Machine-learning estimates, not calculations

estimated HSE06 gives vanadium in an interstitial position next to magnesium at the tin position in cassiterite (SnO2) a binding energy (positive if they attract) (Mg_Sn(-2) + vanadium_i(+3) → Mg_Sn–vanadium_i(+1)) of 3.7 eV.
estimated HSE06 gives Li substituting for Mg paired with a N atom occupying an O site in rock-salt MgO a binding energy (positive if they attract) (Li_Mg(-1) + N_O(+1) → Li_Mg–N_O(0)) of 0.87 eV.
ML-estimated HSE06 gives Al on the Zn sublattice next to a single Te atom replacing O in B4 ZnO an energy lowering upon pairing, Al_Zn(+1) + Te_O(0) → Al_Zn–Te_O(+1) of -0.04 eV.
ML-predicted HSE06 gives the 1NN complex of W on the Zn sublattice with one K atom in an interstitial position in zinc-blende ZnS a binding energy of the pair in charge state +1 of 0.33 eV.
estimated HSE06 predicts that a complex of Li in place of one Si atom and a Cu_i interstitial in alpha-quartz SiO2 has a binding energy of the pair in charge state +1 of 3.36 eV.
ML-estimated HSE06 predicts that substitutional Cd on the Hf site as a nearest neighbour of the Zr_Hf substitutional defect in monoclinic HfO2 (space group P21/c) has a binding energy of the complex formed via Cd_Hf(+1) + Zr_Hf(0) → Cd_Hf–Zr_Hf(+1) of 0.05 eV.
estimated HSE06 predicts that As substituting for O paired with a Mo_Zr substitution in monoclinic ZrO2 has an energy released by the reaction As_O(+3) + Mo_Zr(+2) → As_O–Mo_Zr(+5) of -0.64 eV.
surrogate HSE06 gives Y at a site normally held by Si and a single In atom replacing Si on neighbouring sites in HfSiO4 (space group I41/amd) a binding energy of the complex formed via In_Si(+1) + Y_Si(+1) → In_Si–Y_Si(+2) of 0.44 eV.
estimated HSE06 gives a single N vacancy directly beside Nb at a site normally held by B in h-BN an energy released by the reaction Nb_B(-1) + v_N(-1) → Nb_B–v_N(-2) of 4.16 eV.
ML-estimated HSE06 predicts that Mg on Sn's site next to S on O's site in litharge-type SnO has a fixed-charge binding energy for Mg_Sn(-2) + S_O(0) → Mg_Sn–S_O(-2) of 0.04 eV.
estimated HSE06 predicts that the Cr_i defect as a nearest neighbour of N substituting for Si in silicon has a binding energy for all-neutral constituents of 2.1 eV.
ML-predicted hybrid DFT (HSE06) gives vanadium at an interstitial site complexed with magnesium at the aluminum position in wurtzite AlN an association energy for (Mg(Al)–vanadium(i))^1+ formed from Mg(Al)^1- + vanadium(i)^2+ (energy cost of separating the pair) of 1.44 eV.
surrogate HSE06 predicts that Fe on Ga's site next to I on O's site in InGaZnO4 (space group P2/m) (an ordered alloy) has a binding energy for Fe_Ga(0) + I_O(+1) → Fe_Ga–I_O(+1) of 0.25 eV.
surrogate HSE06 predicts that Ca on Al's site next to interstitial Ni in α-Al2O3 has a complex binding energy with E_F at the valence band's top of 0.15 eV.
ML-estimated HSE06 predicts that the Sn_Ga-F_i complex in alpha-GaN has a pair binding energy at total charge 0 of 0.62 eV.
ML-predicted HSE06 gives Sc on Si's site next to interstitial Si in 4H-SiC an association energy for Sc_Si(-1) + Si_i(+2) → Sc_Si–Si_i(+1) of 1.56 eV.
ML-HSE06 predicts that La substituting for In next to a H_i interstitial in c-In2O3 has a complex binding energy with E_F at the host's own trapped hole's level of -0.06 eV.
estimated HSE06 gives Si on Ga's site next to Zr on Ga's site in zinc-blende GaAs a binding energy when E_F lies at the valence band's top of -0.26 eV.
estimated HSE06 predicts that the nearest-neighbour pair of one In atom in place of a host La atom and one Y atom in place of a host La atom in hexagonal La2O3 has a binding energy (positive if they attract) (In_La(-2) + Y_La(0) → In_La–Y_La(-2)) of 0.13 eV.
ML-predicted HSE06 gives Ga on Ge's site next to Sb on Ge's site in germanium a binding energy (positive if they attract) (Ga_Ge(-1) + Sb_Ge(+1) → Ga_Ge–Sb_Ge(0)) of 0.44 eV.
ML-estimated HSE06 predicts that Ba on the Cd sublattice next to Na at a site normally held by Cd in zinc-blende CdTe has a binding energy of the neutral pair of 0.04 eV.
ML-HSE06 predicts that a pair made of an In substitutional on Zr and a vanadium interstitial defect in zirconium silicate (ZrSiO4) (space group I41/amd, tetragonal) has a pairing energy (Fermi energy at mid-gap, energy released on pairing) of 1.16 eV.
ML-predicted HSE06 predicts that the Ba_Si-C_N pair in β-Si3N4 has a binding energy (positive if they attract) (between neutral defects) of 1.78 eV.
surrogate HSE06 gives an extra, interstitial Be atom next to a N atom at an interstitial site in beta-Ga2O3 (space group C2/m) a Fermi-level-dependent binding energy at mid-gap of 0.97 eV.